Surrogate-model predictions

| Crystal | Space group | System | Method | Remark | Result |
|---|---|---|---|---|---|
| zinc-blende ZnS | F-43m | complex of Cl on the S site and a N atom at an interstitial site | ML-predicted HSE06 | shallow levels aren't counted | ε(+1/0) referenced to the valence band edge 0.63 eV |
| α-quartz SiO2 | P3221 | extra, interstitial N atom beside a C atom at an interstitial site | ML-predicted HSE06 | shallow levels aren't counted | E_C − ε(-1/-3) 0.68 eV |
| orthorhombic Si2N2O | - | first-neighbour pair formed by La at a site normally held by Si and Na occupying one Si site | ML-estimated HSE06 | - | binding energy for La_Si(0) + Na_Si(+1) → La_Si–Na_Si(+1) 1.73 eV |
| YF3 | - | interstitial S atom carrying total charge +2, orthorhombic | estimated r2SCAN | - | migration barrier 1.23 eV |
| beta-Ga2O3 | - | nearest-neighbour pair of the La-on-Ga substitution and one Co atom in an interstitial position | ML-predicted HSE06 | - | energy released by the reaction La_Ga(0) + Co_i(+1) → La_Ga–Co_i(+1) 0.04 eV |
| AlAs | - | interstitial Ca atoms in the +2 charge state, zinc-blende | surrogate r2SCAN | - | migration barrier 1.56 eV |
| LaAlO3 | R-3c | mobile interstitial Co in charge state +3, rhombohedral | surrogate r2SCAN | - | migration energy 2.88 eV |
| zinc-blende GaP | - | C on P's site next to a vacancy of P | ML-estimated HSE06 | shallow levels aren't counted | 0/-2 level relative to the VBM 1.51 eV |
| monoclinic HfO2 | - | complex of a Lu_Hf substitution and interstitial hafnium | ML-estimated HSE06 | shallow levels aren't counted | transition level above valence band (+1/0) 4.72 eV |
| LiTaO3 | R3c | interstitial N atom carrying total charge +1, rhombohedral | ML-predicted r2SCAN | - | migration barrier 1.26 eV |
| Ge | Fd-3m | Cr interstitial [+2], diamond-cubic | surrogate HSE06 | - | long-range migration barrier 0.57 eV |
| cubic GaAs | - | complex of Br at a site normally held by As and the Si_Ga substitutional defect at nearest-neighbour separation | estimated HSE06 | - | binding energy for all-neutral constituents 0.28 eV |